Approximate values: calculated results with some random noise added.

With approximate r²SCAN+rVV10 with HSE06 band edges, the conduction band offset ΔE<sub>c</sub> (positive if lower in PtS) for PtS(101) covered by CuBS<sub>2</sub>(110) is about 1.35 eV.
With the approximate PBE0 functional, the charge-state transition level (5+/2+) referenced to the VBM for a nearest-neighbor N<sub>O</sub>–H<sub>i</sub> pair in hexagonal lanthanum oxide (remark: N_O–H_i(+5) may not be converged; the host may rearrange around N_O–H_i(+2)) works out to about 1.9 eV.
The value we adopt for the approximate r2SCAN meta-GGA E<sub>seg</sub> (relative to bulk Si<sub>0.5</sub>Ge<sub>0.5</sub>) of interstitial F at the Si<sub>0.5</sub>Ge<sub>0.5</sub>/Ge(001) interface (2D concentration of 1.55×10¹⁴ atoms per cm²) (remark: the alloy is an ordered stand-in) is -0.14 eV.
Using approximate PBE0, we find that the charge-state transition level (0/-) referenced to the VBM for a nearest-neighbor C<sub>O</sub>–Ga<sub>Al</sub> pair in corundum (alumina) is about 3.8 eV.
